| Compound | Space group | Case | Method | Remark | Result |
|---|---|---|---|---|---|
| Al | Fm-3m | dilute Ba solute | ML-DFT-r2SCAN | - | heat of solution ΔH_sol from the pure element 3.25 eV |
| Fm-3m Na2S (111) on a R-3c Ga2O3 (0001) substrate | - | - | ML-r2SCAN+rVV10 with HSE06 band edges | - | valence band offset (Na2S relative to Ga2O3) 0.87 eV |
| BaDy2GeTeO9 | P312 | oxygen self-interstitial (O_i) | ML-DFT-HSE06 | further charges may be stable; 4f levels left out | ε(+1/0) − E_v 1.39 eV |
| lithium barium arsenide LiBaAs | P-6m2 | tin incorporated on the arsenic sublattice (Sn_As) | ML-DFT-HSE06 | further charges may be stable | ε(+1/0) − E_v 0.20 eV |